Rough figures, taken from calculations and perturbed at random

crystal; space group; system; theory; remark; result
HZO; Pc, monoclinic; titanium-aluminum pair (Ti_Hf–Al_Zr), compositionally ordered alloy; approximate HSE06; -; (-/0) CTL above the VBM 0.73 eV
zircon-type ZrSiO4; -; phosphorus-nitrogen pair (P_Si–N_O); approximate HSE06; -; (0/+) CTL above the VBM 1.54 eV
zinc blende ZnSe; -; vacancy-indium pair (V_Zn–In_Zn); approximate HSE06; -; (-/0) CTL above the VBM 0.18 eV
monoclinic zirconia; -; chlorine-calcium pair (Cl_O–Ca_Zr); approximate HSE06; "the host may rearrange around Ca_Zr–Cl_O(+3); Ca_Zr–Cl_O(+3) may not be converged; the host may rearrange around Ca_Zr–Cl_O(+2); a lower state of Ca_Zr–Cl_O(+2) may be missing"; (2+/3+) CTL above the VBM -0.16 eV
alpha-alumina; -; magnesium-germanium pair (Mg_Al–Ge_Al); approximate HSE06; -; (2-/0) CTL above the VBM 6.08 eV
C; Fd-3m; P on C's site; approximate HSE06; -; (0/+) CTL above the VBM 4.87 eV
IGZO; P2/m, monoclinic; oxygen-magnesium pair (O_i–Mg_Zn), compositionally ordered alloy; approximate HSE06; -; (+/2+) CTL above the VBM 0.7 eV
wurtzite gallium nitride; P6_3mc, hexagonal; vacancy-manganese pair (V_Ga–Mn_Ga); approximate HSE06; -; (0/+) CTL above the VBM 1.42 eV
cubic scandium oxide; -; vacancy-zirconium pair (V_Sc–Zr_Sc); approximate HSE06; the host may rearrange around Zr_Sc–v_Sc(+1); (2-/+) CTL above the VBM 1.4 eV
β-silicon nitride; -; vacancy-phosphorus pair (V_Si–P_Si); approximate HSE06; "P_Si–v_Si(-5) may not be converged; P_Si–v_Si can rearrange into a lower defect"; (5-/3-) CTL above the VBM 5.81 eV
4H-SiC; P63mc; vanadium (V, which isn't a vacancy) on Si's site next to a vacancy of C; approximate HSE06; -; (0/+) CTL above the VBM 1.29 eV
c-silicon; -; sodium-gold pair (Na_i–Au_Si); approximate HSE06; -; (0/+) CTL above the VBM 0.22 eV
bixbyite indium oxide; -; oxygen-hafnium pair (O_i–Hf_In); approximate HSE06; -; (-/+) CTL above the VBM 1.71 eV
2H-WSe2; P63/mmc; O on Se's site next to a vacancy of W; approximate HSE06; -; (2-/-) CTL above the VBM 0.69 eV
wurtzite zinc oxide; -; vacancy-nitrogen pair (V_O–N_O); approximate HSE06; -; (-/+) CTL above the VBM 2.42 eV
hafnium silicate; I4_1/amd, tetragonal; titanium-for-hafnium substitution (Ti_Hf); approximate HSE06; -; (0/+) CTL above the VBM 0 eV
cubic yttrium oxide; -; vacancy-zirconium pair (V_O–Zr_Y); approximate HSE06; -; (-/0) CTL above the VBM 5.11 eV
fluorite calcium fluoride; -; vacancy-yttrium pair (V_Ca–Y_Ca); approximate HSE06; -; (-/0) CTL above the VBM 1.56 eV
zinc blende ZnS; F-43m, cubic; hydrogen-vacancy pair (H_i–V_S); approximate HSE06; -; (-/+) CTL above the VBM 2.18 eV
c-boron nitride; -; hydrogen interstitial defect (H_i); approximate HSE06; -; (-/0) CTL above the VBM 3.91 eV
α-germanium; -; carbon-bismuth pair (C_Ge–Bi_Ge); approximate HSE06; -; (0/+) CTL above the VBM 0.59 eV
alpha-quartz germanium dioxide; -; yttrium-fluorine pair (Y_Ge–F_O); approximate HSE06; -; (0/+) CTL above the VBM 1.19 eV
monoclinic gallium oxide; -; vacancy-carbon pair (V_O–C_O); approximate HSE06; -; (0/2+) CTL above the VBM 2.85 eV
hexagonal lanthanum oxide; -; nitrogen-for-oxygen substitution (N_O); approximate HSE06; -; (-/0) CTL above the VBM 2.77 eV